Estimates for ideal, clean interfaces

crystal & functional & remark & ideal work of separation (W_sep) [J m-2] \\
\hline
R-3m GeSb2Te4(0001) on Fm-3m LiCl(100) & ML-predicted r2SCAN+rVV10 & - & 0.2 \\
bcc Ta(110) on an α-Cr2O3(0001) substrate & ML-predicted r2SCAN+rVV10 & this method failed a lab check: work of separation & 2.8 \\
L12 NbRh3(100) on an orthorhombic SrBi2Ta2O9(100) substrate & ML-predicted r2SCAN+rVV10 & this method failed a lab check: work of separation & 3.1 \\
cubic Rb2PtCl6(111) on a rhombohedral Sr2NI(0001) substrate & ML-predicted r2SCAN+rVV10 & - & 0.1 \\